Estimated by a model fitted to DFT

monoclinic hafnium(IV) oxide (space group P2_1/c), niobium–fluorine complex (Nb_Hf–F_O); surrogate DFT-HSE06; complex binding energy (F_O[-] + Nb_Hf[-] → (F_O-Nb_Hf)[2-], energy released on pairing) 0.27 eV
4H-carborundum, chlorine–tungsten complex (Cl_i–W_C); ML-estimated DFT-HSE06; complex binding energy (neutral defects, energy released on pairing) 2 eV
zinc monoxide, fluorine–silicon complex (F_i–Si_Zn); ML-predicted DFT-HSE06; complex binding energy (Si_Zn[2+] + F_i[-] → (Si_Zn-F_i)[+], energy released on pairing) 1.07 eV
quartz (silicon(IV) oxide) (space group P3_221), hydrogen–vacancy complex (H_i–V_Si); estimated DFT-HSE06; complex binding energy (V_Si[3-] + H_i[+] → (V_Si-H_i)[2-], energy released on pairing) 5.19 eV
gallium monoarsenide, iron–tellurium complex (Fe_i–Te_As); ML-predicted DFT-HSE06; complex binding energy (Te_As[+] + Fe_i[+] → (Te_As-Fe_i)[2+], energy released on pairing) -0.35 eV
germanium, zinc–tellurium complex (Zn_Ge–Te_Ge); ML-predicted DFT-HSE06; complex binding energy (E_F at midgap, energy released on pairing) 1.45 eV
monoclinic indium gallium zinc oxide (space group P2/m), strontium–niobium complex (Sr_Ga–Nb_Zn), long-range-ordered alloy; ML-DFT-HSE06; complex binding energy (Nb_Zn[2+] + Sr_Ga[-] → (Nb_Zn-Sr_Ga)[+], energy released on pairing) 0.74 eV
wurtzite GaN (space group P63mc), As on N's site next to interstitial Ni; estimated DFT-HSE06; complex binding energy (As_N[0] + Ni_i[2+] → (As_N-Ni_i)[2+], energy released on pairing) 0.38 eV
monoclinic hafnium zirconate (space group Pc), cobalt–lanthanum complex (Co_i–La_Hf), long-range-ordered alloy; ML-predicted DFT-HSE06; complex binding energy (Fermi level at the host's own trapped hole's level, energy released on pairing) 0.22 eV
hexagonal boron nitride, vacancy–manganese complex (V_B–Mn_B); ML-DFT-HSE06; complex binding energy (Mn_B[0] + V_B[0] → (Mn_B-V_B)[0], energy released on pairing) 3.21 eV
monoclinic ZrO2 (space group P21/c), Cu on Zr's site next to Fe on Zr's site; ML-predicted DFT-HSE06; complex binding energy (neutral defects, energy released on pairing) 0.66 eV
hexagonal La2O3 (space group P-3m1), Mg on La's site next to P on O's site; ML-predicted DFT-HSE06; complex binding energy (Mg_La[-] + P_O[7+] → (Mg_La-P_O)[6+], energy released on pairing) 2.53 eV